Properties predicted by machine learning (not first-principles results).

formula; space group; functional; result
Tb2Cr5In3W3O26; P2_1, monoclinic; ML-r²SCAN; α_V/3 at 300 K 6.2 10⁻⁶/K
NaAlSn5 intermetallic; P1, triclinic; ML-r2SCAN, quasi-harmonic to first order; r2SCAN-calculated average linear thermal expansivity at T = 300 K 14.1 10⁻⁶/K
TaRe2C (tantalum rhenium carbide); P-62m, hexagonal; ML-r2SCAN, quasi-harmonic to first order; r2SCAN-calculated average linear thermal expansivity at T = 300 K 4.7 10⁻⁶/K
Mg2RhCu3 intermetallic; R-3m, rhombohedral; ML-r2SCAN, quasi-harmonic to first order; r2SCAN-calculated average linear thermal expansivity at T = 300 K 13.0 10⁻⁶/K
KTlCu2F6 (potassium thallium copper fluoride); R3, rhombohedral; ML-r2SCAN, quasi-harmonic to first order; r2SCAN-calculated average linear thermal expansivity at T = 300 K 24.8 10⁻⁶/K
Sr4SiAs4; P-43n, cubic; ML-r2SCAN+rVV10, quasi-harmonic to first order; r2SCAN-calculated average linear thermal expansivity at T = 300 K 12.4 10⁻⁶/K
NbCr2 intermetallic; C2/m, monoclinic; ML-r2SCAN+rVV10, quasi-harmonic to first order; r2SCAN-calculated average linear thermal expansivity at T = 300 K 6.7 10⁻⁶/K
Ti2GaC (titanium gallium carbide); P6_3/mmc, hexagonal; ML-r²SCAN; α_V/3 at 300 K 7.3 10⁻⁶/K
PdGa; Pnma; ML-r²SCAN; α_V/3 at 300 K 13.7 10⁻⁶/K
CaTiIr2Ga intermetallic; I-4m2, tetragonal; ML-r²SCAN; α_V/3 at 300 K 9.3 10⁻⁶/K
Li4CoZn2 intermetallic; R-3m, rhombohedral; ML-r2SCAN, quasi-harmonic to first order; r2SCAN-calculated average linear thermal expansivity at T = 300 K 30.2 10⁻⁶/K
ScCu intermetallic; P4/nmm, tetragonal; ML-r2SCAN, quasi-harmonic to first order; r2SCAN-calculated average linear thermal expansivity at T = 300 K 12.9 10⁻⁶/K
CoGeTeO6; Cmm2, orthorhombic; ML-r2SCAN, quasi-harmonic to first order; r2SCAN-calculated average linear thermal expansivity at T = 300 K 6.1 10⁻⁶/K
Ni4PdPt7; Pmna; ML-r²SCAN; α_V/3 at 300 K 10.6 10⁻⁶/K
RbBeNbO4; P31c; ML-r2SCAN, quasi-harmonic to first order; r2SCAN-calculated average linear thermal expansivity at T = 300 K 11.4 10⁻⁶/K
AgInAs2O7; C2/c, monoclinic; ML-r²SCAN; α_V/3 at 300 K 5.8 10⁻⁶/K
InC (indium carbide); P-3m1, trigonal; ML-r²SCAN; α_V/3 at 300 K 11.3 10⁻⁶/K
BaY2PdO5 (barium yttrium palladium oxide); P4/mbm, tetragonal; ML-r²SCAN; α_V/3 at 300 K 11.8 10⁻⁶/K
barium acetylide; I4/mmm, tetragonal; ML-r²SCAN; α_V/3 at 300 K 15.6 10⁻⁶/K
ZrVMnSn intermetallic; F-43m, cubic; ML-r2SCAN, quasi-harmonic to first order; r2SCAN-calculated average linear thermal expansivity at T = 300 K 12.7 10⁻⁶/K
MgScGaO4 (magnesium scandium gallium oxide); R3m, rhombohedral; ML-r2SCAN, quasi-harmonic to first order; r2SCAN-calculated average linear thermal expansivity at T = 300 K 5.6 10⁻⁶/K
LaZrRh2 intermetallic; R3m, rhombohedral; ML-r2SCAN, quasi-harmonic to first order; r2SCAN-calculated average linear thermal expansivity at T = 300 K 8.9 10⁻⁶/K
Zn2SiS3; Cmc2_1, orthorhombic; ML-r²SCAN; α_V/3 at 300 K 7.9 10⁻⁶/K
Mg4AsO5; I4/m, tetragonal; ML-r2SCAN, quasi-harmonic to first order; r2SCAN-calculated average linear thermal expansivity at T = 300 K 13.4 10⁻⁶/K
Zr7GeP8; Fm-3m, cubic; ML-r²SCAN; α_V/3 at 300 K 8.7 10⁻⁶/K
Zr3Cr3Al2; Ia-3d; ML-r2SCAN, quasi-harmonic to first order; r2SCAN-calculated average linear thermal expansivity at T = 300 K 9.8 10⁻⁶/K
InTl2 intermetallic; Cmmm, orthorhombic; ML-r2SCAN, quasi-harmonic to first order; r2SCAN-calculated average linear thermal expansivity at T = 300 K 27.9 10⁻⁶/K
magnesium selenide; F-43m, cubic; ML-r2SCAN+rVV10, quasi-harmonic to first order; r2SCAN-calculated average linear thermal expansivity at T = 300 K 5.4 10⁻⁶/K
LiCa2Ti5Fe4Pd; P-1; ML-r2SCAN, quasi-harmonic to first order; r2SCAN-calculated average linear thermal expansivity at T = 300 K 11.4 10⁻⁶/K
PBa3; Pm-3m, cubic; ML-r²SCAN; α_V/3 at 300 K 18.9 10⁻⁶/K
Cs6Rb4Ba5Sn5S20; P2_1/c, monoclinic; ML-r2SCAN+rVV10, quasi-harmonic to first order; r2SCAN-calculated average linear thermal expansivity at T = 300 K 21.7 10⁻⁶/K
NaU2Hf4P7; C2/m; ML-r2SCAN, quasi-harmonic to first order; r2SCAN-calculated average linear thermal expansivity at T = 300 K 9.5 10⁻⁶/K